However they are worded, all statements below give machine-learned estimates of the named method's results, not calculations or measurements. Some random noise has been added.

In the estimated HSE06 description of interstitial Pt next to one N atom in place of a host O atom in monoclinic ZrO2 (remark: all defects neutral), the defect-pair binding energy is 3.9 eV.
Modelling the nearest-neighbour pair of Ge substituting for Zn and a single Fe interstitial in ZnSe (F-43m) with estimated HSE06, one finds that the binding energy (energy released when two neutral defects form a neutral pair) is 1.0 eV.
The value we adopt for the estimated HSE06 pairwise binding energy of SiGe, ordered as zinc blende (the real alloy is random) containing Ag on the Ge sublattice and one Li atom in an interstitial position as nearest neighbours (remark: all defects neutral) is 1.4 eV.
Note that the estimated HSE06 defect binding energy (pair and separate parts all uncharged, positive means bound) for a defect pair in SiGe with an interstitial vanadium atom next to the As-on-Si substitution is 0.1 eV.
Entry for an extra Ti atom between lattice sites and a single B interstitial on neighbouring sites in ZnO (P63mc) (remark: all defects neutral): estimated HSE06 binding energy = 0.73 eV.
